Surrogate-model predictions

{"compound": "fluorite CaF2", "system": "As_Ca-F_i complex", "method": "surrogate HSE06", "remark": "shallow levels aren't counted", "0/-2 charge-state transition energy above the VBM [eV]": 6.15}